Learned estimates of DFT results for known or invented materials (not simulated directly).

| Formula | Space group | System | Theory | Remark | Result |
|---|---|---|---|---|---|
| ThSiO4 | I41/amd | neutral O vacancy, O-rich | ML-DFT-r2SCAN | - | defect formation energy 6.29 eV |
| InLaO3 deposited on 4H-SiC | - | - | ML-r2SCAN with hybrid band edges | a learned potential made the glass; this method failed a lab check | conduction-edge offset (barrier for electrons) -1.26 eV |
| SrMgMo4O14 | No. 2 | at T = 300 K | ML-DFT-r2SCAN | - | lattice thermal conductivity without isotope scattering 0.96 W m-1 K-1 |
| largely disordered ReTl on HfSiO4, with 2 O/nm² at the interface | - | - | ML-DFT-r2SCAN | a learned potential made the glass; this method failed a lab check | effective work function 4.58 eV |
| Sc3PtInS7 | No. 173 | at T = 300 K | ML-DFT-r2SCAN | - | lattice thermal conductivity without isotope scattering 1.48 W m-1 K-1 |
| SrHfO3/BaSn0.75Ge0.25O3 heterojunction (substrate: BaSn0.25Ti0.75O3(001)) | - | - | an ML model of a dielectric-dependent hybrid+SOC | this method failed a lab check | ΔEc (BaSn0.75Ge0.25O3 relative to SrHfO3) -3.73 eV |
| HfSe2(0001) surface | No. 164 | from the bulk band edges | ML-r2SCAN+rVV10 | - | ionization potential 5.87 eV |
| TlYW2O8(103) surface | No. 82 | from the bulk band edges | ML-DFT-r2SCAN | - | ionization potential 6.74 eV |